ML estimates (not simulated directly).

Ga5Te [Cmmm] by ML-r²SCAN -> unscreened plasma frequency 7.91 eV